Machine-learning estimates for materials that may not exist (not calculations):

The (110) surface of Ag3VS4 (P-43m) was studied in ML-r2SCAN+rVV10, where its half the trace of the surface stress tensor (tensile positive) equals 0.2 N/m.

orthorhombic LaSeCl (Pmmn, no. 59) was studied in ML-r2SCAN+rVV10 shifted to the HSE06 gap, where its Δn(589 nm) equals 0.23.

tetragonal Ti3La2 (P4/nmm, no. 129) was studied in ML-r2SCAN, where its resistivity–mean free path product along the worst axis equals 38 ×10⁻¹⁶ Ω m².

Within ML-r2SCAN, monoclinic Ce3Mg8Tl2GeRh3 (C2/m, no. 12) is found to have a hyperbolic window width of 0.00 eV.

tetragonal Al2RbGe2 (I4/mmm, no. 139) was studied in ML-r2SCAN, where its ε_2 at 5 eV excluding the intraband (Drude) term equals 7.7.

Mg7Ga2GeB10Au2 (P21/c) was studied in ML-r2SCAN, where its theoretical density equals 5.2 g/cm^3.

Zr15WO9N16 (P1) was studied in ML-r2SCAN, where its vibrational free energy F_vib at T = 200 K equals 62 meV atom⁻¹.

Within ML-r2SCAN, trigonal SnZnTeO6 (P-31c, no. 163) is found to have an in-plane electron effective mass m*_ab of 0.24 m_e.

orthorhombic Fe2PbBr8 (Imma, no. 74) was studied in ML-r2SCAN+U+rVV10, where its magnon bandwidth equals 7 meV.

Na2AgZrF8 (Cmmm) was studied in ML-r2SCAN shifted to the HSE06 gap, where its ideal solar cell efficiency for a 0.5 μm thick absorber with direct absorption only equals 2 %.

monoclinic Sr2CdS3 (Cc, no. 9) (evaluated at temperature T = 300 K) was studied in ML-r2SCAN, where its median v_g (heat carriers) equals 2.1 km/s.

monoclinic HgFeRbS3 (P2_1/m, no. 11) was studied in ML-HSE06, where its predicted direct band gap equals 2.2 eV.

Within ML-r2SCAN, C12H8Cl2P2O4S (P-1) is found to have a r2SCAN band gap without spin-orbit coupling of 3.6 eV.

Within ML-r2SCAN+rVV10 shifted to the HSE06 gap, orthorhombic Ba4AsNTe (Cmcm, no. 63) is found to have a n_c(589 nm) of 3.2.

Within ML-r2SCAN, hexagonal In3PdZr3Ge2 (P-62m, no. 189) is found to have a hyperbolic window width of 0.00 eV.

SrGaOsO5 (C2/c) was studied in ML-r2SCAN+SOC, where its r²SCAN energy gap with spin-orbit interaction equals 0.9 eV.

Within ML-r2SCAN, trigonal Tl6TeS2 (P31m, no. 157) is found to have a vibrational part of the static dielectric constant of 23.

Within ML-r2SCAN, hexagonal Pd10Ca2H (P-62m, no. 189) is found to have an atomic volume of 16 Å³ per atom.

Within ML-r2SCAN, V_Fr[0] in orthorhombic AlFrO2 (Pmc2_1, no. 26) (Fr-rich regime) is found to have a ΔM_net of 1.1 μB.

orthorhombic Ga5Pr2La (Cmcm, no. 63) was studied in ML-r2SCAN, where its elastic modulus c11 equals 130 GPa.

tetragonal InGaRh4Dy2 (P4/mmm, no. 123) was studied in ML-r2SCAN, where its ε_2 at 1.25 eV excluding the intraband (Drude) term equals 35.

Within ML-r2SCAN+rVV10, Ba3MnGaAgSe6 (C2/m) is found to have a theoretical density of 5.6 g/cm^3.

Within ML-r2SCAN+rVV10, cubic FeZn4NbAsH12Br9 (F-43m, no. 216) is found to have a hydrostatic pressure coefficient of the energy gap of -54 meV/GPa.

EuCrIn2 (Cmcm) was studied in ML-r2SCAN, where its ρ_0λ product equals 22 ×10⁻¹⁶ Ω m².

triclinic Sr2ZnScB3O9 (P-1, no. 2) was studied in ML-r2SCAN, where its E_ZPE equals 91 meV atom⁻¹.

monoclinic Cr5VTa2Ti (P2_1, no. 4) was studied in ML-r2SCAN, where its Poisson's coefficient ν equals 0.30.

Within ML-r2SCAN, tetragonal Zn2La7P2C2N2 (I4/mmm, no. 139) is found to have an ε_2 at 5 eV excluding the intraband (Drude) term of 7.2.

Within ML-DD-r2SCANH with spin-orbit coupling, orthorhombic Sn5Hf3O16 (Cmmm, no. 65) is found to have a lowest direct band-to-band transition energy minus band gap in DD-r2SCANH of 0.00 eV.

orthorhombic PdScB (Fmmm, no. 69) was studied in ML-r2SCAN, where its atomic volume equals 14 Å³ per atom.

Within ML-r2SCAN+rVV10 shifted to the HSE06 gap, orthorhombic ThNaRbSe3 (Cmcm, no. 63) is found to have a direct optical absorption onset E_onset at 10 μm⁻¹ of 3.7 eV.

Within ML-r2SCAN+U, Li3Lu2Fe2AgO8 (Cm) is found to have a T_CW of -418 K.

C9H13IBr2O6 (P21) was studied in ML-r2SCAN+rVV10, where its density-of-states mass m_d* for holes equals 10 m_e.